Output of a DFT surrogate for known or invented materials (not calculations)

We ran ML-r2SCAN+rVV10 with HSE06 band edges on monolayer GaTe on Mg(0001) (remark: this method failed a lab check) and found that its n-type Schottky barrier height is 0.44 eV.
We ran ML-r2SCAN+rVV10 with HSE06 band edges on the Ag(100)–GaSe monolayer interface (remark: this method failed a lab check) and found that its n-type Schottky barrier height is 0.60 eV.
We ran ML-r2SCAN+rVV10 with HSE06 band edges on the Au(100)–GaSe monolayer interface (remark: this method failed a lab check) and found that its n-type Schottky barrier height is 0.99 eV.
When the 1T-TaS2–ZrS3 monolayer interface is calculated with ML-r2SCAN+rVV10 with HSE06 band edges (remark: this method failed a lab check), the n-type Schottky barrier height is 0.64 eV.
When the PdBi2–ZrS2 monolayer interface is calculated with ML-r2SCAN+rVV10 with HSE06 band edges (remark: this method failed a lab check), the n-type Schottky barrier height is 0.28 eV.
When monolayer GaSe on Nb(110) is calculated with ML-r2SCAN+rVV10 with HSE06 band edges (remark: this method failed a lab check), the n-type Schottky barrier height is 1.47 eV.
When the Al(110)–WSSe monolayer (S side down) interface is calculated with ML-r2SCAN+rVV10 with HSE06 band edges (remark: this method failed a lab check), the n-type Schottky barrier height is 0.31 eV.
We ran ML-r2SCAN+rVV10 with HSE06 band edges on the ZrSiSe–WS2 monolayer interface (remark: this method failed a lab check) and found that its n-type Schottky barrier height is 1.16 eV.